Approximate values: calculated results with some random noise added.

With the approximate r2SCAN functional, the E_bind (positive means attraction) for C_O[2-] + Ge_Al[-] → (C_O-Ge_Al)[3-] for the complex formed by Ge substituting for Al and C substituting for O (Ge_Al–C_O) in α-Al2O3 (R-3c) (remark: C_O–Ge_Al(-3) has rearranged away from the named sites) works out to about 0.26 eV.
The table lists the approximate HSE06 E_bind (positive means attraction) for neutral defects for C on As's site next to C on As's site in zinc-blende GaAs (F-43m) as -0.41 eV.
The value we adopt for the approximate HSE06 (+/0) charge transition level above the VBM of Y on Hf's site next to Y on Zr's site in HfZrO4 (Pc, an ordered alloy) (remark: the host may rearrange around Y_Hf–Y_Zr(+1)) is 0.41 eV.
Result for vacancy-assisted diffusion of substitutional O on Ge sites in Ge (Fd-3m, diamond-cubic, q=0) (remark: At the lowest form or the saddle a carrier is only weakly bound, and spreads over much of the supercell), approximate r2SCAN level, barrier to long-range migration in three dimensions: 1.0 eV.
The approximate PBE0 value of the (3+/+) charge transition level above the VBM for a vacancy of O next to interstitial H in monoclinic HfO2 (P21/c) (remark: the atom fills the vacancy) is about 2.1 eV.
Approximate r2SCAN upper bound on the migration barrier in the (1 0 0) plane for vacancy-assisted diffusion of substitutional Be on Al sites in aluminum oxide (Al2O3) (C2/m, θ-phase, q=-4) (remark: The guest and the vacancy have formal charges of one sign, so they may repel, and be kept together only by the definition): 2.59 eV.
The approximate HSE06 metastable (0/-) charge transition level below the CBM for interstitial F next to interstitial H in monoclinic HfO2 (P21/c) (remark: F_i–H_i can rearrange into a lower defect) is about -0.21 eV.
What does approximate r2SCAN give for the relative energy of the most stable configuration found at 4.43 Å separation (q = -3, closest pair set to zero) of the complex formed by C substituting for O and Al substituting for Zr (C_O–Al_Zr) in ordered Hf0.5Zr0.5O2 (Pc, an ordered alloy)? -0.2 eV.
Evaluating the valence-band edge of BaSb2O6 above that of LiI for the barium antimonate (11-20)/lithium iodide (100) heterointerface with approximate r2SCAN+rVV10 with HSE06 band edges gives about -2.79 eV.
The approximate r2SCAN functional places the (2+/+) charge transition level above the VBM for the complex formed by N substituting for O and Ca substituting for Hf (N_O–Ca_Hf) in monoclinic HfO2 at about 0.80 eV.
Here the shift in the Schottky barrier for electrons for the P-for-Si substitution in layer 3 of wide a-Ti0.50(Si,Ge)0.50/Si0.5Ge0.5 interface sample 10 (site 1, NN: 1 Ge + 3 Si) is given by approximate r2SCAN (VASP, unrelaxed, cells: 2, k points: 2) as about -0.28 eV.
